ML-r2SCAN+rVV10 with HSE06 band edges gives Cu₂O (110) grown on NdAlO₃ (112̄0) (remark: 4f levels left out) a VBO (Cu₂O relative to NdAlO₃) of 2.68 eV.

ML-r2SCAN+rVV10 with HSE06 band edges gives I-42d CdSnP2(101) on Cmcm CaPtO3(010) a VBO (CdSnP₂ relative to CaPtO₃) of 0.96 eV.

ML-r2SCAN+rVV10 with HSE06 band edges gives LaCuO₂ (112̄0) grown on LiO (112̄0) a VBO (LaCuO₂ relative to LiO) of 1.22 eV.

ML-r2SCAN+rVV10 with HSE06 band edges gives Pmn21 Ag3PS4(010) on Pnma Cd2GeAs4(001) a VBO (Ag₃PS₄ relative to Cd₂GeAs₄) of -0.91 eV.